I4/m Ti5Te4(110) on Pnma Sn2S3(101)
functional: ML-r2SCAN+rVV10 with HSE06 band edges
remark: this method failed a lab check
barrier height Φ_Bn: 0.3 eV

O impurity in Co at T = 850 K
functional: ML-r2SCAN
GB segregation free energy: -1.0 eV

Y0.82Al0.09Ta0.09O1.59 glass
functional: ML-r2SCAN with HSE06's shift
remark: a learned potential made the glass; this method failed a lab check
predicted optical gap E_opt from Tauc extrapolation: 5.2 eV

B53Ga36Si11 glass
functional: ML-r2SCAN
remark: a learned potential made the glass
mass density (ρ): 5.0 g/cm^3

As16Se72Te12 glass
functional: ML-r2SCAN+rVV10
remark: a learned potential made the glass
per-atom formation energy: 0.0 eV per atom

Ga3LaSi2 (space group P42/mmc, No. 131)
functional: ML-r2SCAN
shear modulus G: 29 GPa

Si0.48Sr0.29Ta0.23OxNy glass (N/(N+O) = 0.1)
functional: an ML model of a learned potential
mass density (ρ): 4.4 g/cm^3

SSeTi (space group P63mc, No. 186)
functional: ML-r2SCAN+rVV10
predicted energy band gap: 0.0 eV

InLa2NiO (space group P4/mmm, No. 123), one nickel and one indium atom with their lattice sites swapped, charge: 0
functional: ML-r2SCAN
energy cost of swapping two nearby atoms: 1.9 eV

RbRuS2 (space group C2/c, No. 15)
functional: ML-r2SCAN
shear modulus G: 11 GPa

Mn6Rh (space group C2/c, No. 15)
functional: ML-r2SCAN
free-carrier plasma frequency: 2.4 eV

GaP(111)B covered by AuSn4(001)
functional: ML-r2SCAN+rVV10 with HSE06 band edges
remark: this method failed a lab check
barrier height Φ_Bn: 1.5 eV

SnO(001) on MoSe2(0001)
functional: ML-r2SCAN+rVV10
remark: this method failed a lab check
interfacial work of separation: 0.3 J/m2

BiCs4NSSn (space group P4/mmm, No. 123)
functional: ML-PBEsol
ρ(300 K): 63 uOhm cm

SrIBr (space group C2/m)
functional: ML-r2SCAN+rVV10
valence-band hole effective mass: 1.5 m_e

Cu4HoNi (space group P-6m2, No. 187), (0001) slab
functional: ML-r2SCAN
vacuum work function: 4.1 eV

Pm-3m BaMoO3(111) on Pnma YScO3(100)
functional: ML-r2SCAN+rVV10 with HSE06 band edges
remark: this method failed a lab check
barrier height Φ_Bn: 2.4 eV

I6K2MnSr (space group P-1, No. 2)
functional: ML-r2SCAN+U+rVV10
valence-band hole effective mass: 3 m_e

CrHf4N5 (space group I4/mmm, No. 139)
functional: ML-r2SCAN
bulk modulus K: 272 GPa

Pt2Ga3 on BAs(001)
functional: ML-r2SCAN with HSE06 band edges
remark: this method failed a lab check
barrier height Φ_Bn: 1.4 eV

Zr3Zn4Rh2 (space group C2/m)
functional: ML-r2SCAN
free-carrier plasma frequency: 3.5 eV

Mo2N(001) on MoSe2(0001)
functional: ML-r2SCAN+rVV10
remark: this method failed a lab check
interfacial work of separation: 1.2 J/m2

O2Pb3Se (space group Cmcm, No. 63)
functional: ML-evGW0
predicted energy band gap: 1.9 eV

TaWIr6 (space group P4/mmm)
functional: ML-r2SCAN
free-carrier plasma frequency: 5.3 eV

Cs2HgK4Mg2Se6 (space group P-1, No. 2)
functional: ML-r2SCAN+rVV10
valence-band hole effective mass: 5 m_e

Ca4Mn2O9Sr (space group P1, No. 1)
functional: ML-r2SCAN+U
m_e*: 7 m_e

two-layer NbCrSe5 slab
functional: ML-r2SCAN+rVV10
remark: this method failed a lab check
work of adhesion: 0.41 J/m2

Rb2K2RuO4 (space group C2/m)
functional: ML-r2SCAN
bulk modulus K: 36 GPa

HfSn on a β-Ga2O3(-201) substrate
functional: ML-r2SCAN with HSE06 band edges
remark: this method failed a lab check
barrier height Φ_Bn: -0.2 eV

Zn(0001) contact to monolayer PtS2
functional: ML-r2SCAN+rVV10 with HSE06 band edges
remark: this method failed a lab check
barrier height Φ_Bn: 0.7 eV

β-(InxGa1−x)2O3 (x = 0.125)/β-(InxGa1−x)2O3 (x = 0.25) heterojunction on a (−201) β-Al0.75Ga1.25O3 substrate
functional: an ML model of a dielectric-dependent hybrid+SOC
remark: this method failed a lab check
conduction band lineup (β-In0.5Ga1.5O3 measured from β-In0.25Ga1.75O3): -0.2 eV

Im-3m V(110) on Pm-3m BaSnO3(110)
functional: ML-r2SCAN+rVV10 with HSE06 band edges
remark: this method failed a lab check
barrier height Φ_Bn: -0.8 eV